ML estimates for known or invented materials (not first-principles results):

At the ML-r2SCAN level, a-HfO₂ with a Rh₃Al metal gate, with 2 interfacial O atoms per nm² (remark: a learned potential made the glass) shows an unrelaxed W_sep of 2.6 J/m².
According to ML-r2SCAN, a (112)-oriented surface of Y₂Pd₂InBi (I-42d) has a surface energy γ of 1.1 J/m².
According to ML-r2SCAN with HSE06 band edges, the Se_O defect in Sr₃BaO₄ (I4₁/acd) (remark: further charges may be stable) has a (+/0) thermodynamic transition level above the valence band edge of 0.7 eV.
At the ML-r2SCAN level, the (0001) surface of TiAl8C7 (R-3m) shows an adsorption energy E_ads of H at the r2SCAN level of -0.1 eV.